# Estimates from a network trained on simulations for known or invented materials

amorphous Al55B26Si19 oxynitride with 33% N; ML-r2SCAN with HSE06's shift (remark: a learned potential made the glass; this method failed a lab check); estimated E_Tauc 5.26 eV
non-crystalline Si0.59Al0.22Hf0.19Ox; ML-r2SCAN with HSE06's shift (remark: a learned potential made the glass; this method failed a lab check); estimated E_Tauc 6.24 eV
amorphous Ge42As15Te43; ML-r2SCAN with HSE06's shift (remark: a learned potential made the glass; this method failed a lab check); estimated E_Tauc 0.41 eV
non-crystalline HfAlZrOx (Hf:Al:Zr = 77:12:11); ML-r2SCAN with HSE06's shift (remark: a learned potential made the glass; this method failed a lab check); estimated E_Tauc 5.42 eV
amorphous Hf42Al36Zr22 oxynitride with 15% N; ML-r2SCAN with HSE06's shift (remark: a learned potential made the glass; this method failed a lab check); estimated E_Tauc 4.17 eV
non-crystalline B0.6Si0.36P0.04Ox; ML-r2SCAN with HSE06's shift (remark: a learned potential made the glass; this method failed a lab check); estimated E_Tauc 8.09 eV
non-crystalline Si-La-Y-O-N (cation ratio Si:La:Y = 49:31:20, N/(N+O) = 0.5); ML-r2SCAN with HSE06's shift (remark: a learned potential made the glass; this method failed a lab check); estimated E_Tauc 3.91 eV
non-crystalline As–Sb–Te (6 at.% As, 42 at.% Sb and 52 at.% Te); ML-r2SCAN with HSE06's shift (remark: a learned potential made the glass; this method failed a lab check); estimated E_Tauc 0.59 eV
non-crystalline Hf0.64Si0.28Mg0.08Ox; ML-r2SCAN with HSE06's shift (remark: a learned potential made the glass; this method failed a lab check); estimated E_Tauc 5.76 eV
amorphous Ta40Ti32Al28 oxide; ML-r2SCAN with HSE06's shift (remark: a learned potential made the glass; this method failed a lab check); estimated E_Tauc 4.34 eV
amorphous Nb oxynitride with 12% N; ML-r2SCAN with HSE06's shift (remark: a learned potential made the glass; this method failed a lab check); estimated E_Tauc 3.61 eV
non-crystalline Ge–As–Te–Se (19 at.% Ge, 11 at.% As, 24 at.% Te and 46 at.% Se); ML-r2SCAN with HSE06's shift (remark: a learned potential made the glass; this method failed a lab check); estimated E_Tauc 1.16 eV
amorphous Ta53Al25B22 oxide; ML-r2SCAN with HSE06's shift (remark: a learned potential made the glass; this method failed a lab check); estimated E_Tauc 4.88 eV
non-crystalline K-Al-O-N (cation ratio K:Al = 61:39, N/(N+O) = 0.15); ML-r2SCAN with HSE06's shift (remark: a learned potential made the glass; this method failed a lab check); estimated E_Tauc 3.36 eV
non-crystalline Al0.48Hf0.3Zr0.22Ox; ML-r2SCAN with HSE06's shift (remark: a learned potential made the glass; this method failed a lab check); estimated E_Tauc 5.49 eV
non-crystalline Ge–Si–S (18 at.% Ge, 44 at.% Si and 38 at.% S); ML-r2SCAN with HSE06's shift (remark: a learned potential made the glass; this method failed a lab check); estimated E_Tauc 1.44 eV
non-crystalline La0.67Hf0.33Ox; ML-r2SCAN with HSE06's shift (remark: a learned potential made the glass; this method failed a lab check); estimated E_Tauc 5.24 eV
non-crystalline Hf0.57Sr0.24La0.19Ox; ML-r2SCAN with HSE06's shift (remark: a learned potential made the glass; this method failed a lab check); estimated E_Tauc 5.46 eV
non-crystalline Ge–Te–Se (6 at.% Ge, 52 at.% Te and 42 at.% Se); ML-r2SCAN with HSE06's shift (remark: a learned potential made the glass; this method failed a lab check); estimated E_Tauc 0.73 eV
non-crystalline titanium silicon zirconium oxide (Si/(Ti+Si+Zr) = 0.25, Zr/(Ti+Si+Zr) = 0.13); ML-r2SCAN with HSE06's shift (remark: a learned potential made the glass; this method failed a lab check); estimated E_Tauc 4.24 eV
amorphous Si59B26Al15 oxide; ML-r2SCAN with HSE06's shift (remark: a learned potential made the glass; this method failed a lab check); estimated E_Tauc 7.46 eV
non-crystalline Ge–Te–Se (9 at.% Ge, 42 at.% Te and 49 at.% Se); ML-r2SCAN with HSE06's shift (remark: a learned potential made the glass; this method failed a lab check); estimated E_Tauc 0.86 eV
amorphous Si60B40 oxynitride with 46% N; ML-r2SCAN with HSE06's shift (remark: a learned potential made the glass; this method failed a lab check); estimated E_Tauc 5.10 eV
non-crystalline Si-Al-Mg-B-O-N (cation ratio Si:Al:Mg:B = 52:27:12:9, N/(N+O) = 0.6); ML-r2SCAN with HSE06's shift (remark: a learned potential made the glass; this method failed a lab check); estimated E_Tauc 4.84 eV